Estimates for ideal, clean interfaces

Formula, Theory, Remark, Work of separation W_sep [J m⁻²]
hexagonal Zr5Al3C(10-10) deposited on cubic CoCr2O4(110), estimated r2SCAN+rVV10, this method failed a lab check: work of separation, 3.27
α-Ti3SiC2(0001) deposited on hexagonal CdS(0001)A, estimated r2SCAN+rVV10, this method failed a lab check: work of separation, 3.54
tetragonal Pt2Si(112) deposited on cubic MnS(100), estimated r2SCAN+rVV10, this method failed a lab check: work of separation, 1.18
tetragonal Hf2Si(001) deposited on cubic LaSe(100), estimated r2SCAN+rVV10, -, 1.73
cubic InP(110) deposited on monoclinic Ga4GeO8(001), estimated r2SCAN+rVV10, -, 0.64
full-Heusler Co2FeAl(110) deposited on anti-ThCr2Si2-type La2BiO2(101), estimated r2SCAN+rVV10, -, 1.82
hexagonal Hf5Al3N(10-10) deposited on cubic AlP(110), estimated r2SCAN+rVV10, this method failed a lab check: work of separation, 1.99
orthorhombic CrB(021) deposited on rhombohedral La4Ti3O12(0001), estimated r2SCAN+rVV10, this method failed a lab check: work of separation, 2.28
TiAl3-type NbGa3(101) deposited on t-ZrO2(101), estimated r2SCAN+rVV10, this method failed a lab check: work of separation, 0.91
P6/mmm AlB2(0001) on R-3m RbSmS2(0001), estimated r2SCAN+rVV10, this method failed a lab check: work of separation, 0.32
Pbcn Mo2C(010) on P63/mmc Ti2GaN(0001), estimated r2SCAN+rVV10, -, 5.07
P63/mmc Lu(0001) on Pm-3m BaNbO3(100), estimated r2SCAN+rVV10, -, 2.49
rhombohedral Ni3Se2(10-11) deposited on yellow TlI(111), estimated r2SCAN+rVV10, this method failed a lab check: work of separation, 0.48
B32 LiGa(111) deposited on cubic YPt3(111), estimated r2SCAN+rVV10, -, 2.05
orthorhombic V2B3(111) deposited on tetragonal TiAlN2(001) [rock salt (100)], estimated r2SCAN+rVV10, -, 3.18
hexagonal NbSe2(0001) deposited on cubic ZnSe2(110), estimated r2SCAN+rVV10, this method failed a lab check: work of separation, 0.31
cubic TbNiSb(100) deposited on cubic CdTe(100), estimated r2SCAN+rVV10, -, 1.25
F-43m InP(110) on P-43m Cu3TaTe4(110), estimated r2SCAN+rVV10, -, 0.74
Pm-3m MgAu(111) on P-3m1 Co2AlSi2(0001), estimated r2SCAN+rVV10, -, 2.17
P-6m2 MoP(10-11) on Pm-3n Cr3Si(110), estimated r2SCAN+rVV10, -, 5.17
face-centered cubic Pt(111) deposited on B2 PrCd(111), estimated r2SCAN+rVV10, -, 3.98
cubic ScS(100) deposited on hexagonal Ti(10-10), estimated r2SCAN+rVV10, -, 2.23
hexagonal Yb3Si5(10-11) deposited on hexagonal Nb2GaC(0001), estimated r2SCAN+rVV10, -, 3.4
Fm-3m BaO(100) on R3m BaTiO3(11-20), estimated r2SCAN+rVV10, -, 0.61
MAX-phase Zr2InN(0001) deposited on cubic YSe(100), estimated r2SCAN+rVV10, -, 1.94
Cu(001)–ilmenite-type MgTiO3(10−14) interface, estimated r2SCAN+rVV10, this method failed a lab check: a work of adhesion's change between two substrates, 1.03
P4/mmm BaNb4O6(001) on P-43m Cu3TaSe4(100), estimated r2SCAN+rVV10, this method failed a lab check: work of separation, 1.24
R-3c LaAlO3(01-12) on Pm-3m K3AuO(100), estimated r2SCAN+rVV10, -, 0.79
cubic Ir(111) deposited on hexagonal Hf(10-10), estimated r2SCAN+rVV10, -, 5.77
trigonal Ag2F(10-10) deposited on orthorhombic LaYO3(100), estimated r2SCAN+rVV10, this method failed a lab check: work of separation, 1.72
full-Heusler Co2MnSn(100) deposited on tetragonal FeGa3(101), estimated r2SCAN+rVV10, this method failed a lab check: work of separation, 3.6
tetragonal V8N(100) deposited on L12-ordered CuAu3(100), estimated r2SCAN+rVV10, -, 4.28